According to ML-r²SCAN, a single In ↔ Ga site swap in triclinic LaIn7GaAgRh4 (space group P1) (charge: 0) has an antisite pair formation energy (nearby sites) of 0.0 eV.

According to ML-r²SCAN, a single Ni ↔ Ti site swap in tetragonal NiTi2O6 (space group P42/mnm) (charge: 0) has an antisite pair formation energy (nearby sites) of -0.1 eV.

At the ML-r²SCAN level, Y and Zr on each other's sites in Y2HfZr3Zn2 (space group P3m1) (charge: 0) shows an antisite pair formation energy (nearby sites) of 0.2 eV.

At the ML-r²SCAN level, a single Co ↔ Si site swap in tetragonal ZrCo2Si2 (space group I4/mmm) (charge: 0) shows an antisite pair formation energy (nearby sites) of 2.8 eV.

According to ML-r²SCAN, a single Cr ↔ Zn site swap in spinel ZnCr2Se4 (charge: 0) has an antisite pair formation energy (nearby sites) of 1.9 eV.

At the ML-r²SCAN level, In and Ra on each other's sites in RaIn4Se7 (space group P31) (charge: 0) shows an antisite pair formation energy (nearby sites) of 2.1 eV.

According to ML-r2SCAN+rVV10, a single As ↔ Si site swap in monoclinic La4SiAs2Te (space group P2/m) (charge: 0) has an antisite pair formation energy (nearby sites) of -0.1 eV.

According to ML-r²SCAN, a single Bi ↔ Nb site swap in triclinic bismuth orthoniobate (space group P-1) (charge: 0) has an antisite pair formation energy (nearby sites) of 1.9 eV.

At the ML-r²SCAN level, a single Ir ↔ Sn site swap in tetragonal LaIr2Sn2 (space group I4/mmm) (charge: 0) shows an antisite pair formation energy (nearby sites) of 2.3 eV.

According to ML-r²SCAN, a single Ni ↔ Si site swap in tetragonal YNiSi (space group P4/nmm) (charge: 0) has an antisite pair formation energy (nearby sites) of 1.9 eV.

At the ML-r²SCAN level, a single Pd ↔ Bi site swap in cubic BaPd4Bi12 (space group Im-3) (charge: 0) shows an antisite pair formation energy (nearby sites) of 2.0 eV.

At the ML-r²SCAN level, a single Ho ↔ Tl site swap in cubic HoTl (space group Pm-3m) (charge: 0) shows an antisite pair formation energy (nearby sites) of 1.8 eV.

According to ML-r²SCAN, a single Au ↔ La site swap in hexagonal La2Au12Al7 (space group P-6) (charge: 0) has an antisite pair formation energy (nearby sites) of 2.3 eV.

According to ML-r²SCAN, a single Sc ↔ Ti site swap in monoclinic ScHfTi2N4 (space group P2/m) (charge: 0) has an antisite pair formation energy (nearby sites) of -0.3 eV.

At the ML-r²SCAN level, a single Mg ↔ Ge site swap in tetragonal Sr2MgGe2O7 (space group P-421m) (charge: 0) shows an antisite pair formation energy (nearby sites) of 2.1 eV.

According to ML-r2SCAN+rVV10, a single Bi ↔ Te site swap in rhombohedral Bi2Te2S (space group R-3m) (charge: 0) has an antisite pair formation energy (nearby sites) of 1.6 eV.